Machine-learning estimates, not calculations

estimated r2SCAN+rVV10 gives the Pt2Si (112) [I4/mmm]/CaSnO3 (01-12) [R-3] interface (remark: this method failed a lab check: work of separation) a work of separation W_sep of 1.7 J m-2.
estimated r2SCAN+rVV10 gives the MgTe2 (100) [Pa-3]/Cs2PtCl6 (100) [Fm-3m] interface a work of separation W_sep of 0.16 J m-2.
estimated r2SCAN+rVV10 gives the MoO2 (100) [P21/c]/RbAgO (110) [I4/mmm] interface (remark: this method failed a lab check: work of separation) a work of separation W_sep of 1.13 J m-2.
estimated r2SCAN+rVV10 gives the YSi2 (11-20) [P6/mmm]/HfSi2 (021) [Cmcm] interface a work of separation W_sep of 1.76 J m-2.
estimated r2SCAN+rVV10 gives Al3Sc(111) on BaO(110) (rock salt structure) (remark: this method failed a lab check: a work of adhesion's change between two substrates) a work of separation W_sep of 1.32 J m-2.
estimated r2SCAN+rVV10 predicts that Im-3m Li(100) on Fm-3m SrSe(100) (remark: this method failed a lab check: work of separation) has a work of separation W_sep of 0.5 J m-2.
estimated r2SCAN+rVV10 gives the InSe (0001) [P-6m2]/Rb2TeCl6 (111) [Fm-3m] interface a work of separation W_sep of 0.2 J m-2.
estimated r2SCAN+rVV10 gives the MoO2 (100) [P42/mnm]/ZnSiN2 (010) [Pna21] interface (remark: this method failed a lab check: work of separation) a work of separation W_sep of 1.85 J m-2.